Surrogate-model predictions

a cubic Ti3AlN(110)/cubic Ag(100) stack was studied in ML-r2SCAN+rVV10, where its ideal work of separation (W_sep) equals 3.14 J/m².